(110)-oriented Bi3Fe5O12 surface (space group Ia-3d, #230) by ML-RPBE => RPBE adsorption energy of H -1.05 eV
(110)-oriented Cu15PtS16 surface (space group I-42m, #121) by ML-BEEF-vdW, on RPBE's structures => BEEF-vdW adsorption energy of CO -0.78 eV
(02-1)-oriented N15Ge4 surface (space group P-1, #2) by ML-RPBE => OH adsorption energy (RPBE) 0.38 eV
YCrO3 (space group Pnma), (100) surface by an ML model of the study of adsorption in HSE06+D4 (starting from r²SCAN's structures) => adsorption energy ΔE_H calculated with HSE06+D4 -0.55 eV